Rough figures, taken from calculations and perturbed at random.

Based on approximate HSE06, the top of the highest hop in which the guest moves for calcium-vacancy-assisted migration of calcium-site aluminum in fluorite-type calcium difluoride (singly negative) is estimated at about 0.5 eV.
The short answer is that the approximate r²SCAN top of the highest hop in which the guest moves for zirconium-vacancy-assisted migration of zirconium-site lanthanum in monoclinic zirconium(IV) oxide (net charge -5) is about 2.20 eV.
If you need the top of the highest hop in which the guest moves for germanium-vacancy-assisted migration of germanium-site carbon in diamond-cubic germanium (net charge 0) (remark: The final single points moved r2SCAN's barrier by -0.16 eV, so it depends on the k-points, or on which electronic state a run finds; At the lowest form or the saddle a carrier is only weakly bound, and spreads over much of the supercell), approximate HSE06 gives 2.09 eV.
For scandium-vacancy-assisted migration of scandium-site aluminum in bixbyite scandium sesquioxide (triply negative), the top of the highest hop in which the guest moves expected from approximate HSE06 is 1.78 eV.
The top of the highest hop in which the guest moves that approximate r²SCAN assigns to molybdenum-vacancy-assisted migration of molybdenum-site chromium in bcc molybdenum is 1.38 eV.
The value we adopt for the approximate r²SCAN top of the highest hop in which the guest moves of nickel-vacancy-assisted migration of nickel-site germanium in fcc nickel is about 0.8 eV.
Property: top of the highest hop in which the guest moves; system: Mo migration by the vacancy mechanism in Rh (Fm-3m, fcc, on Rh's site, paired with a vacancy of Rh); approximate r²SCAN value: 2.03 eV.
The approximate r²SCAN prediction for the top of the highest hop in which the guest moves of Mg migration by the vacancy mechanism in Ag (Fm-3m, fcc, on Ag's site, paired with a vacancy of Ag) is about 0.64 eV.
The entry for arsenic-vacancy-assisted migration of arsenic-site phosphorus in zinc-blende boron monoarsenide (singly negative, unpaired electrons: 2) (remark: In r2SCAN the search met a form with two or more host atoms on other elements' sites, 4.1 eV under the path's top) records the approximate HSE06 top of the highest hop in which the guest moves as 6.6 eV.
According to approximate r²SCAN, the top of the highest hop in which the guest moves for molybdenum-vacancy-assisted migration of molybdenum-site silicon in bcc molybdenum equals about 0.03 eV.
The approximate HSE06 functional places the top of the highest hop in which the guest moves for magnesium-vacancy-assisted migration of magnesium-site scandium in rock-salt magnesium monoxide (singly negative) at about 2.73 eV.
The approximate r²SCAN data give the top of the highest hop in which the guest moves for gallium-vacancy-assisted migration of gallium-site zirconium in β-gallium sesquioxide (doubly negative) (remark: r2SCAN's barrier changed by -0.36 eV from the smaller supercell to the larger, so it may not be converged in the cell's size) as about 2.1 eV.
For carbon-vacancy-assisted migration of carbon-site arsenic in diamond-cubic carbon (singly negative) (remark: r2SCAN's barrier changed by -0.77 eV from the smaller supercell to the larger, so it may not be converged in the cell's size), the approximate r²SCAN top of the highest hop in which the guest moves is 8.22 eV.
For the top of the highest hop in which the guest moves for silicon-vacancy-assisted migration of silicon-site boron in 4H-carborundum (net charge 0, unpaired electrons: 1), the approximate HSE06 value is 6.25 eV.
